Task: estimate the ML-DFT (r2SCAN) result for Cs2NpO12W3 (space group #166).
Answer: electron density-of-states effective mass 1.3 m_e

Q: What does ML-r2SCAN+rVV10 give for Ni(111) on orthorhombic perovskite-type NaTaO3(001) (remark: this method failed a lab check)?
A: The adhesion work (no more than twice the surface energy of the metal) is 1.2 J m⁻².